Machine-learning estimates, not calculations

ML-predicted r2SCAN+rVV10 gives I4/m Ti5Te4(110) on Fm-3m MgS(100) (remark: this method failed a lab check: work of separation) a work of separation of 0.5 J/m².
ML-predicted r2SCAN+rVV10 gives a film of ZnSe(110) on ZrCl2(0001) a work of separation of 0.2 J/m².